Values estimated by a neural network (not first-principles results):

[ML-r2SCAN] non-crystalline Co-Sc-Fe (12 at.% Sc and 12 at.% Fe, balance Co) (remark: a learned potential made the glass): formation energy E_f = 0.00 eV per atom
[ML-r²SCAN+rVV10] amorphous Si79Mg14B7 oxynitride with 22% N (remark: a learned potential made the glass): formation energy E_f = -2.45 eV per atom
[ML-r²SCAN+rVV10] amorphous Si63Sc37 oxide (remark: a learned potential made the glass): formation energy E_f = -3.23 eV per atom
[ML-r2SCAN] non-crystalline Fe-Nb-Co-Zr (20 at.% Nb, 15 at.% Co and 6 at.% Zr, balance Fe) (remark: a learned potential made the glass): formation energy E_f = 0.10 eV per atom
[ML-r²SCAN+rVV10] Te-Y-H-O glass (26 at.% Y, 22 at.% H and 9 at.% O, balance Te, density 2.292 g/cm³) (remark: a learned potential made the glass): formation energy E_f = -1.08 eV per atom
[ML-r²SCAN+rVV10] amorphous B67Ti23N10 at 2.463 g/cm³ (remark: a learned potential made the glass): formation energy E_f = -0.45 eV per atom
[ML-r²SCAN+rVV10] Se-Te-Sb glass (29 at.% Te and 26 at.% Sb, balance Se) (remark: a learned potential made the glass): formation energy E_f = -0.06 eV per atom
[ML-r²SCAN+rVV10] Se-Sb-As-Te glass (31 at.% Sb, 17 at.% As and 16 at.% Te, balance Se) (remark: a learned potential made the glass): formation energy E_f = -0.07 eV per atom